Formula & Space group & Theory & Pressure coefficient of the band gap dE_g/dP [meV/GPa] \\
\hline
triclinic Cs1 F6 Li1 Pb1 & P1 & ML-DFT (r2SCAN) & 15 \\
triclinic In4 Pt3 S12 & P1 & ML-DFT (r2SCAN) & -3 \\
SrMg2AsN & P4/mmm & ML-DFT (r2SCAN) & 34 \\
trigonal O6 Pt1 Sr1 Te1 & P312 & ML-DFT (r2SCAN) & 22 \\
hexagonal Cu1 Lu2 Mn1 O5 & P-6m2 & ML-r2SCAN+U & 8 \\
monoclinic As4 Ca2 In2 Sr1 & C2/m & ML-r2SCAN+rVV10 & -19 \\
rhombohedral S3 Sc1 Y1 & R-3 & ML-DFT (r2SCAN) & -15 \\
monoclinic C8H8Fe2F4 & P21/c & ML-r2SCAN+rVV10 & 25 \\
triclinic Au2 Cu1 P1 S4 & P1 & ML-DFT (r2SCAN) & -141 \\
triclinic C17H18O3 & P-1 & ML-DFT (r2SCAN) & -80 \\
orthorhombic cesium tetrabromozincate (Cs2ZnBr4) & Pnma & ML-DFT (r2SCAN) & 56 \\
CaNa2HfF8 & C2 & ML-DFT (r2SCAN) & 38 \\